amorphous Se76W17Pd7 oxide by ML-r2SCAN+rVV10 (remark: a learned potential made the glass) => energy of formation -1.3 eV/atom
melt-quenched amorphous 70.7Ta2O5·17.2CaO·10.3WO3·1.7Bi2O3 by ML-r2SCAN+rVV10 (remark: a learned potential made the glass) => energy of formation -3.0 eV/atom
melt-quenched amorphous 60Al2O3·30.4TeO2·9.6HfO2 by ML-r2SCAN+rVV10 (remark: a learned potential made the glass) => energy of formation -2.8 eV/atom
a-La55Ti34Nb11 by ML-r2SCAN (remark: a learned potential made the glass) => energy of formation 0.2 eV/atom
melt-quenched amorphous 72.6SiO2·21Al2O3·6.4B2O3 by ML-r2SCAN+rVV10 (remark: a learned potential made the glass) => energy of formation -3.0 eV/atom
amorphous Ga15Te70S15 by ML-r2SCAN+rVV10 (remark: a learned potential made the glass) => energy of formation -0.1 eV/atom
melt-quenched amorphous 63.3TiO2·13La2O3·23.7TeO2 by ML-r2SCAN+rVV10 (remark: a learned potential made the glass) => energy of formation -3.0 eV/atom
melt-quenched amorphous 68.1Al2O3·31.9ZrO2 by ML-r2SCAN+rVV10 (remark: a learned potential made the glass) => energy of formation -3.3 eV/atom
a-Mo36Ta34Si30 by ML-r2SCAN (remark: a learned potential made the glass) => energy of formation -0.2 eV/atom
amorphous Sb59Cu6Se23Te12 by ML-r2SCAN+rVV10 (remark: a learned potential made the glass) => energy of formation 0.0 eV/atom
amorphous Ba58La42 oxynitride with 35% N by ML-r2SCAN+rVV10 (remark: a learned potential made the glass) => energy of formation -2.3 eV/atom
melt-quenched amorphous Ge66Te13Se14S7 by ML-r2SCAN+rVV10 (remark: a learned potential made the glass) => energy of formation 0.0 eV/atom
amorphous C45Al36Si19 at 2.455 g/cm³ by ML-r2SCAN+rVV10 (remark: a learned potential made the glass) => energy of formation 0.1 eV/atom
melt-quenched amorphous Al0.41Si0.23Zr0.22Sr0.14O0.76N0.597 by ML-r2SCAN+rVV10 (remark: a learned potential made the glass) => energy of formation -2.4 eV/atom
melt-quenched amorphous 69.4PbO·26.9SiO2·3.6Nb2O5 by ML-r2SCAN+rVV10 (remark: a learned potential made the glass) => energy of formation -2.0 eV/atom
melt-quenched amorphous Bi19As67S14 by ML-r2SCAN+rVV10 (remark: a learned potential made the glass) => energy of formation 0.0 eV/atom
melt-quenched amorphous 50.8Al2O3·41.3BaO·7.9Y2O3 by ML-r2SCAN+rVV10 (remark: a learned potential made the glass) => energy of formation -3.3 eV/atom
melt-quenched amorphous Ta0.51Ge0.26Al0.23O1.07N0.713 by ML-r2SCAN+rVV10 (remark: a learned potential made the glass) => energy of formation -2.0 eV/atom
melt-quenched amorphous Ge50Te21S29 by ML-r2SCAN+rVV10 (remark: a learned potential made the glass) => energy of formation -0.1 eV/atom
melt-quenched amorphous Sb30Se9S61 by ML-r2SCAN+rVV10 (remark: a learned potential made the glass) => energy of formation -0.1 eV/atom
melt-quenched amorphous Al0.5B0.31Si0.19O1.478N0.078 by ML-r2SCAN+rVV10 (remark: a learned potential made the glass) => energy of formation -2.8 eV/atom
melt-quenched amorphous 73.6SiO2·22.7Al2O3·3.7CaO by ML-r2SCAN+rVV10 (remark: a learned potential made the glass) => energy of formation -3.0 eV/atom
melt-quenched amorphous 31B2O3·27.8Al2O3·41.3SrO by ML-r2SCAN+rVV10 (remark: a learned potential made the glass) => energy of formation -3.0 eV/atom
melt-quenched amorphous 32.3Ta2O5·18Nb2O5·31.6HfO2·18GeO2 by ML-r2SCAN+rVV10 (remark: a learned potential made the glass) => energy of formation -3.0 eV/atom
melt-quenched amorphous Hf51Ga12Si12Se25 by ML-r2SCAN+rVV10 (remark: a learned potential made the glass) => energy of formation -0.8 eV/atom
amorphous Ge34S34Te32 by ML-r2SCAN+rVV10 (remark: a learned potential made the glass) => energy of formation -0.1 eV/atom
a-Co64Pb29B7 by ML-r2SCAN (remark: a learned potential made the glass) => energy of formation 0.2 eV/atom
melt-quenched amorphous 76.6SiO2·17GeO2·6.4Ta2O5 by ML-r2SCAN+rVV10 (remark: a learned potential made the glass) => energy of formation -2.8 eV/atom
melt-quenched amorphous 91.9HfO2·8.1Ta2O5 by ML-r2SCAN+rVV10 (remark: a learned potential made the glass) => energy of formation -3.6 eV/atom
melt-quenched amorphous 40.9TiO2·28.7SiO2·10.5Ta2O5·19.9ZrO2 by ML-r2SCAN+rVV10 (remark: a learned potential made the glass) => energy of formation -3.2 eV/atom
melt-quenched amorphous Si32N29O4H35 (density 2.759 g/cm³) by ML-r2SCAN+rVV10 (remark: a learned potential made the glass) => energy of formation -0.7 eV/atom
melt-quenched amorphous Si59C10H31 (density 2.200 g/cm³) by ML-r2SCAN+rVV10 (remark: a learned potential made the glass) => energy of formation 0.2 eV/atom